Estimated by a model fitted to DFT

surrogate r2SCAN+rVV10 predicts that FePd(001) on top of RuSi(100) (remark: this method failed a lab check: work of separation) has a work of separation (WoS) of 4.7 J/m2. surrogate r2SCAN+rVV10 predicts that Ta₂Ni(211) on top of Al(100) has a work of separation (WoS) of 4.38 J/m2.